Machine-learning estimates, not calculations

ML-predicted r2SCAN+rVV10 run on Hf(0001) on PtCoO2(11−20) (delafossite structure) (remark: this method has passed no lab check, and failed one on pairs that react) finished: work of separation = 4.8 J/m²
ML-predicted r2SCAN+rVV10 run on Sr(001) on Ti2N(110) (anti-rutile structure) (remark: this method has passed no lab check, and failed one on pairs that react) finished: work of separation = 1.54 J/m²
ML-predicted r2SCAN+rVV10 run on Cmcm TiSi2(010) on P63mc CdS(11-20) (remark: this method failed a lab check: work of separation) finished: work of separation = 1.49 J/m²
ML-predicted r2SCAN+rVV10 run on Fm-3m DyH2(111) on Fdd2 Y3Ge5(010) finished: work of separation = 1.46 J/m²
ML-predicted r2SCAN+rVV10 run on Sn(100) (I4_1/amd)/Sc5Ge3(10-10) (P6_3/mcm) finished: work of separation = 2.12 J/m²
ML-predicted r2SCAN+rVV10 run on R-3c GaF3(01-12) on P4/nmm LiOH(001) finished: work of separation = 0.3 J/m²
ML-predicted r2SCAN+rVV10 run on NiSi(011) (Pnma)/Al(100) (Fm-3m) finished: work of separation = 2.31 J/m²
ML-predicted r2SCAN+rVV10 run on Pm-3m ScPd3(110) on Fd-3m MgAl2O4(100) (remark: this method failed a lab check: work of separation) finished: work of separation = 2.62 J/m²
ML-predicted r2SCAN+rVV10 run on Ag(111) (Fm-3m)/VTc(110) (Pm-3m) finished: work of separation = 2.94 J/m²
ML-predicted r2SCAN+rVV10 run on I4/mcm Nb5Ge3(110) on Pnma GdAlO3(001) (remark: this method failed a lab check: work of separation) finished: work of separation = 1.81 J/m²
ML-predicted r2SCAN+rVV10 run on GaSb(110) (F-43m)/GdGaO3(100) (Pnma) finished: work of separation = 0.53 J/m²
ML-predicted r2SCAN+rVV10 run on B-terminated HfB2(0001) (aluminium diboride type)/K(110) interface (remark: this method has passed no lab check, and failed one on pairs that react) finished: work of separation = 1.91 J/m²